Note: every value here is a machine-learned estimate of the named method's result; none was calculated or measured. Some random noise has been added.

The predicted segregation energy (minimum dopant energy over interface sites minus its energy within the semiconductor) for Sb at a site normally held by Ge placed at the LaS-on-Ge(100) interface (remark: an idealized interface), using ML-estimated r²SCAN, is about -1.4 eV.
Density functional theory with ML-estimated HSE puts the binding energy Eb (neutral pair from neutral constituents, positive = bound) for the Cr_i–Ag_Cu center in cuprite dicopper oxide at 1.0 eV.
ML-estimated HSE | interstitial C adjacent to interstitial Fe (C(i)–Fe(i)) in zinc-blende InP (F-43m) | binding energy (positive if they attract) (between neutral defects) | 3.0 eV
Q: What is the ML-estimated HSE association energy (neutral defects, isolated defects minus complex) for a defect pair of the S interstitial and substitutional La on the Zr site (S_i–La_Zr) in monoclinic zirconium dioxide (P2_1/c, No. 14)? A: 1.1 eV.
Checked the ML-estimated HSE stepwise interstitial binding energy for an interstitial Fe atom bound to the TeV cluster in α-Ge (remark: all defects neutral) and got about 3.2 eV.
For a pair made of sulfur at an interstitial site and substitutional aluminum in germanium, the ML-estimated HSE binding energy for neutral pair from neutral constituents (> 0 is attractive) is about 0.7 eV.
Q: What is the ML-estimated HSE complex binding energy (neutral defects, positive = bound) for Sb on O's site next to interstitial Sc in ZrSiO4 (I41/amd)? A: about 3.63 eV.
In this work, the segregation energy (final minus initial energy as the dopant leaves the semiconductor interior for the best interface site) for a single Sc interstitial where amorphous Sc0.9Al0.1O1.5 meets Si(100) (remark: an idealized interface; a learned potential made the glass) at the ML-estimated r²SCAN level is about -3.3 eV.
The work of separation (relaxed separated slabs minus the joined interface, per unit area, with the impurity on its preferred side) that ML-estimated r²SCAN assigns to K(110)/TaN-terminated tungsten carbide-type TaN(10-11) with 13.7 H atoms per square nanometre between film and substrate (remark: not checked against measurements) is 1.29 J m⁻².
Going by ML-estimated HSE, the pair binding energy (neutral defects, positive if bound) for a Ni–O defect pair (NiGa–OAs) in CuAu-I ordered InGaAs<sub>2</sub> (an ordered alloy) should be 0.5 eV.
What does ML-estimated r2SCAN+rVV10 give for the relaxed film-substrate work of separation of Pb(001) on Ti2N(111) with S at a dose of 1.2e15 cm^-2 trapped beneath the film (remark: this method has passed no lab check, and failed one on pairs that react)? 0.69 J m⁻².
[ML-estimated HSE] The binding energy (positive if they attract) (between neutral defects) for Na on Ge's site next to Nb on Ge's site in diamond-cubic Ge (Fd-3m) is 2.9 eV.
Going by ML-estimated r²SCAN, the relaxed separation energy per unit area for N-terminated ε-TaN-type TaN(11-21) coated with Cr(110), with P at a dose of 1.3e15 cm^-2 at the boundary (remark: not checked against measurements) should be 1.19 J m⁻².
